Neural-network predictions for real and hypothetical materials (not simulated directly)

ML-DFT-r2SCAN run on Sc₂RuRhZn in Imm2, No. 44 finished: reflectance (λ = 550 nm) = 49.1 %
ML-DFT-r2SCAN run on PdMn₄ in I4/mmm, No. 139 finished: reflectance (λ = 550 nm) = 48.6 %
ML-DFT-r2SCAN run on Sc₂Ni₃AlSi₄ in P4̄m2, No. 115 finished: reflectance (λ = 550 nm) = 48.9 %
ML-DFT-r2SCAN run on NiSi2As3 in Imm2 finished: reflectance (λ = 550 nm) = 41.9 %
ML-DFT-r2SCAN run on Y₃Pd₂Ga₉ in Immm, No. 71 finished: reflectance (λ = 550 nm) = 58.3 %
ML-DFT-r2SCAN run on YTi₁₁ in I4₁/amd, No. 141 finished: reflectance (λ = 550 nm) = 55.0 %
ML-DFT-r2SCAN run on TiNi4MnGa2 in R-3m finished: reflectance (λ = 550 nm) = 50.1 %
ML-DFT-r2SCAN run on Ba₄AlZn₆InPt₅ in Pmma, No. 51 finished: reflectance (λ = 550 nm) = 54.2 %